Task: estimate the ML-r2SCAN result for orthorhombic Ru3V2Si in Cmmm, No. 65.
Answer: modulus of elasticity in shear 125 GPa

Q: What does ML-r2SCAN+rVV10 give for spinel ZnY2S4?
A: The modulus of elasticity in shear is 31.4 GPa.

Q: What does ML-r2SCAN give for tetragonal CuBiNi6 in P4/nmm, No. 129?
A: The modulus of elasticity in shear is 58 GPa.

Q: What does ML-r2SCAN+U give for monoclinic Pd3Ca2O8 in C2/m, No. 12?
A: The modulus of elasticity in shear is 46.5 GPa.